## Sc6Pd5Zn in Immm
ML-r2SCAN results
hyperbolic window width: 0.000 eV